| Crystal | Space group | Theory | Work function Φ [eV] |
|---|---|---|---|
| (011) Zn₂GaSr₃Si₃ surface | Cmcm | ML-r2SCAN meta-GGA | 3.3 |